Surrogate-model predictions

ML-estimated HSE06 run on 3C-SiC [F4̄3m], carbon-vacancy-assisted migration of carbon-site yttrium, q=-2 finished: migration barrier = 4.8 eV